compound & symmetry & method & shear modulus [GPa] \\
\hline
Cu3 Ni1 Sc4 & I4/mmm, No. 139 & ML-r2SCAN meta-GGA & 45.4 \\
Co2PtCu2 & P4/mmm & ML-r2SCAN meta-GGA & 76 \\
Co3 O6 Y1 & Pnma, No. 62 & ML-r2SCAN meta-GGA & 124 \\
Ga1 Te1 Y1 & Imma, No. 74 & ML-r2SCAN meta-GGA & 30.3 \\
ordered PdIn$_{0.2}$Al$_{0.8}$ & P-62m, No. 189 & ML-r2SCAN meta-GGA & 52 \\
Dy1 In1 U1 Zn16 & Cm, No. 8 & ML-r2SCAN meta-GGA & 50 \\
PdSeO3 & P21/m & ML-r2SCAN meta-GGA & 15.2 \\
Ga1 Nb1 S1 & R-3m, No. 166 & ML-r2SCAN+rVV10 & 45.1 \\